Predictions of a model fitted to DFT for possibly hypothetical materials (not simulated directly):

We ran ML-PBEsol on Nb₈Co₇NiGe₈ (space group Cmme, no. 67) and found that its ρ(300 K) is 101 μΩ·cm.

We ran ML-r2SCAN on amorphous Hf42La36Ge22 oxynitride with 50% N (remark: a learned potential made the glass) and found that its static dielectric constant is 22.4.

When O at the Se position in RuSe₂ (space group Pa-3, no. 205) (at the defect's most favorable μ limit) is calculated with ML-r2SCAN with HSE06 band edges (remark: further charges may be stable), the formation energy with the Fermi level at midgap is 1.62 eV.

We ran ML-r2SCAN+rVV10 on AlGa6SiPd3Ru2 (space group P3m1) and found that its predicted band-gap energy is 0.00 eV.

We ran ML-r2SCAN on the (100) surface plane of Fe₃Ni (space group Immm, no. 71) and found that its E_vac − E_F is 4.29 eV.

We ran ML-r2SCAN+U on Ba3Cr2O8 (space group C2) and found that its m_h* is 8.9 m0.

We ran ML-r2SCAN on Zn₂Rh₃Au (space group R-3m, no. 166) and found that its predicted band-gap energy is 0.00 eV.

We ran ML-PBEsol on Ti₅MgAl₄N₄ (space group R-3m, no. 166) and found that its ρ(300 K) is 32.9 μΩ·cm.